Surrogate-model predictions

formula & functional & remark & ideal work of separation [J/m^2] \\
\hline
Fm-3m CoSi2(110) on Pmmm KAuO2(011) & ML-r2SCAN+rVV10 & this method failed a lab check: work of separation & 1.9 \\
Ca$_{3}$GeO(121) covered by Os(10$\bar{1}$0) & ML-r2SCAN+rVV10 & this method failed a lab check: work of separation & 2.2 \\
Pnma Cr3C2(001) on C2/m Sr2Ru3O10(100) & ML-r2SCAN+rVV10 & - & 3.4 \\
Ti$_{3}$SiC$_{2}$(0001) covered by SrPd$_{5}$(10$\bar{1}$0) & ML-r2SCAN+rVV10 & - & 5.1 \\
Fm-3m CsF(110) on I-42d CuGaTe2(110) & ML-r2SCAN+rVV10 & - & 0.6 \\
V$_{3}$Ge(111) covered by In(101) & ML-r2SCAN+rVV10 & - & 2.8 \\
Ti$_{2}$C(110) covered by Mo$_{3}$B$_{2}$(110) & ML-r2SCAN+rVV10 & - & 6.3 \\
Sb$_{2}$Te$_{2}$Se(0001) covered by Cs$_{2}$TeCl$_{6}$(111) & ML-r2SCAN+rVV10 & - & 0.2 \\
CoSn(20$\bar{2}$1) covered by TaB$_{2}$(0001) & ML-r2SCAN+rVV10 & - & 4 \\
Al-terminated Ta$_{2}$AlC(0001) (211 MAX structure) covered by Ni(001) & ML-r2SCAN+rVV10 & this method has passed no lab check, and failed one on pairs that react & 4.6 \\
Ti$_{3}$O(10$\bar{1}$0) covered by ZrTe(10$\bar{1}$1) & ML-r2SCAN+rVV10 & - & 2.7 \\
ZrN(100) covered by Bi$_{2}$Ir$_{2}$O$_{7}$(100) & ML-r2SCAN+rVV10 & - & 3 \\
AlTi$_{4}$N$_{3}$(0001) covered by NdB$_{6}$(111) & ML-r2SCAN+rVV10 & - & 3.9 \\
PtSi(111) (MnP structure) covered by Pd(001) & ML-r2SCAN+rVV10 & this method has passed no lab check, and failed one on pairs that react & 3.7 \\
Ba$_{2}$HfS$_{4}$(001) covered by TiC(100) & ML-r2SCAN+rVV10 & this method failed a lab check: work of separation & 0.6 \\
NbB(111) (CrB structure) covered by Co(0001) & ML-r2SCAN+rVV10 & this method has passed no lab check, and failed one on pairs that react & 4.5 \\
KAgO(101) covered by Mg(0001) & ML-r2SCAN+rVV10 & this method failed a lab check: work of separation & 0.8 \\
CuInS$_{2}$(101) covered by AuZn(110) & ML-r2SCAN+rVV10 & this method failed a lab check: work of separation & 1.1 \\
TaC(100) covered by AuSn$_{4}$(010) & ML-r2SCAN+rVV10 & - & 1.4 \\
Sb$_{2}$TeSe$_{2}$(0001) covered by PbO(100) & ML-r2SCAN+rVV10 & - & 0.3 \\
tetragonal BaTiO$_{3}$(110) covered by NdGa$_{2}$(10$\bar{1}$2) & ML-r2SCAN+rVV10 & this method failed a lab check: work of separation & 1.8 \\
BiI$_{3}$(01$\bar{1}$2) covered by Ni$_{2}$Si(101) & ML-r2SCAN+rVV10 & this method failed a lab check: work of separation & 1.1 \\
P21/m Nb2Se3(10-1) on P63mc GaN(10-10) & ML-r2SCAN+rVV10 & this method failed a lab check: work of separation & 0.6 \\
AgAlO$_{2}$(10$\bar{1}$0) covered by Li(110) & ML-r2SCAN+rVV10 & this method failed a lab check: work of separation & 1.9 \\
AlB$_{2}$(10$\bar{1}$2) covered by ScSe(100) & ML-r2SCAN+rVV10 & - & 2 \\
Fd-3m LaMg2(111) on R-3m Pt2Te3(0001) & ML-r2SCAN+rVV10 & - & 1.5 \\
ScSi(010) covered by Ni$_{2}$In$_{3}$(01$\bar{1}$1) & ML-r2SCAN+rVV10 & - & 1.8 \\
Hf-terminated HfB$_{2}$(0001) (aluminium diboride structure) covered by Os(0001) & ML-r2SCAN+rVV10 & this method has passed no lab check, and failed one on pairs that react & 5.9 \\
hexagonal MoTe$_{2}$(0001) covered by hexagonal GaN(0001)A & ML-r2SCAN+rVV10 & - & 0.5 \\
Fm-3m LuS(100) on Pnma PtGe(001) & ML-r2SCAN+rVV10 & - & 2 \\
Fe$_{2}$O$_{3}$(0001) covered by LiPd(10$\bar{1}$0) & ML-r2SCAN+rVV10 & this method failed a lab check: work of separation & 2.2 \\
TaSe$_{3}$(10$\bar{1}$) covered by PtSi(100) & ML-r2SCAN+rVV10 & - & 0.8 \\